| Compound | Theory | Remark | Electron barrier height [eV] |
|---|---|---|---|
| Zr5Ge3 on AlN(10-10) | ML-r2SCAN with HSE06 band edges | this method failed a lab check | 2.39 |
| Pt3Si/6H-SiC(000-1) interface | ML-r2SCAN with HSE06 band edges | this method failed a lab check | 0.87 |
| NbTe2/InAlP2(001) interface | ML-r2SCAN with HSE06 band edges | this method failed a lab check | 1.25 |
| Fe on CdSe(000-1) | ML-r2SCAN with HSE06 band edges | this method failed a lab check | 0.12 |
| FeCo2Si/AlGaN2(10-10) interface | ML-r2SCAN with HSE06 band edges | this method failed a lab check | 1.86 |
| Zr5Si3/AlGaAs2(110) interface | ML-r2SCAN with HSE06 band edges | this method failed a lab check | 0.72 |
| YGa/InP(110) interface | ML-r2SCAN with HSE06 band edges | this method failed a lab check | 0.13 |
| V3Pd/Si(110) interface, with interfacial As | ML-r2SCAN with HSE06 band edges | this method failed a lab check | 0.40 |
| NbZn3/Ge(001) interface | ML-r2SCAN with HSE06 band edges | this method failed a lab check | 0.53 |
| Pd/AlGaN2(0001) interface | ML-r2SCAN with HSE06 band edges | this method failed a lab check | 2.26 |
| W5Si3/Ga2AsSb(110) interface | ML-r2SCAN with HSE06 band edges | this method failed a lab check | 0.09 |
| Nb2Se/diamond(111) interface | ML-r2SCAN with HSE06 band edges | this method failed a lab check | 3.94 |
| Ni5Ga3/6H-SiC(0001) interface | ML-r2SCAN with HSE06 band edges | this method failed a lab check | 1.12 |
| Ta/4H-SiC(000-1) interface | ML-r2SCAN with HSE06 band edges | this method failed a lab check | 0.80 |
| ScPd2Ga on H-terminated diamond(001) | ML-r2SCAN with HSE06 band edges | this method failed a lab check | 4.72 |
| TiSi2 on diamond(001) | ML-r2SCAN with HSE06 band edges | this method failed a lab check | 3.80 |
| ScSn2/Ge(001) interface | ML-r2SCAN with HSE06 band edges | this method failed a lab check | 0.21 |
| VNi2Ga/AlN(000-1) interface | ML-r2SCAN with HSE06 band edges | this method failed a lab check | 2.75 |
| TaMoN on GaAs(110) | ML-r2SCAN with HSE06 band edges | this method failed a lab check | 0.60 |
| Ni2Ga3/α-Ga2O3(0001) interface | ML-r2SCAN with HSE06 band edges | this method failed a lab check | 1.10 |
| NbSi2/GaN(0001) interface | ML-r2SCAN with HSE06 band edges | this method failed a lab check | 0.83 |
| V3Si on ZnO(0001) | ML-r2SCAN with HSE06 band edges | this method failed a lab check | -0.65 |
| W2B/AlGaN2(10-10) interface | ML-r2SCAN with HSE06 band edges | this method failed a lab check | 1.55 |
| WB2/4H-SiC(000-1) interface | ML-r2SCAN with HSE06 band edges | this method failed a lab check | 0.58 |